Surrogate-model predictions for known or invented materials (not simulated directly).

NiSiF6 (#2) | ML-r²SCAN+U and HSE06 | real part of the refractive index: 1.45
K2SmHoSeF6 (#129) | ML-r²SCAN shifted to the HSE06 gap | direct absorption edge (α = 10 μm⁻¹): 4.9 eV
ordered Mn3Te0.5Se0.5 (#160) | ML-r2SCAN | reflectance at a wavelength of 450 nm: 42 %
CuSCO (#186) | ML-r2SCAN | hydrostatic piezoelectric strain coefficient (magnitude): 1.9 pC/N